crystal  space group  case  method  E_surf [J/m²]
Ca1 K3 Nb4 O12(310)  Im-3m  -  ML-r2SCAN  1.10
Fe1 O6 Sb1 Ti1(110)  P42nm  -  ML-r2SCAN  1.00
Ag21 Ga5 Rh1 V7(131)  C2/m  -  ML-r2SCAN  1.14
MnFe14Al  Cmmm  (021) surface  ML-r2SCAN  2.41
Mo1 P1 Sc1(012)  Fdd2  -  ML-PBEsol  1.98
TaV4Sr3  Im-3m  (100) surface  ML-r2SCAN  0.46
Pm4C3  I-43d  (321) surface  ML-r2SCAN  1.24
Ge1 Si1 Sr2(100)  Amm2  -  ML-r2SCAN  0.64
Mn2CoAl  F-43m  (110) surface  ML-r2SCAN  2.11
Bi7 Se10(0001)  R32  -  ML-r2SCAN+rVV10  0.20
Au2InAl4  Imm2  (101) surface  ML-r2SCAN  0.95
TlSnP  P63mc  (10-10) surface  ML-r2SCAN+rVV10  0.52